These calculated values have been blurred a little, so none is exact.

For 1L-BiBrTe/1L-MoS2 (remark: this method failed a lab check: barrier for holes), we find the approximate r2SCAN+rVV10 with HSE06 band edges VBO (MoS2 relative to BiBrTe) to be 0.46 eV.
For the intergranular segregation free energy for Ni with W in solid solution (700 K), the approximate r²SCAN value is -0.24 eV.
For interfacial As-site P in the Al0.5Ga0.5As/GaAs(001) heterostructure (1.56×10¹⁴ per cm²), approximate r²SCAN gives the interface segregation energy with respect to a bulk-like site in Al0.5Ga0.5As as 0.03 eV.
Within the approximate r²SCAN approximation, the W_sep (unrelaxed) for Zr3Co on an amorphous SiO2 substrate (remark: a learned potential made the glass) takes the value about 2.2 J/m².
Approximate HSE predicts the (0/−) level relative to the valence band maximum for a vacancy of Al next to interstitial H in zinc-blende AlAs (F-43m) (remark: v_Al–H_i can rearrange into a lower defect) to be about 0.05 eV.
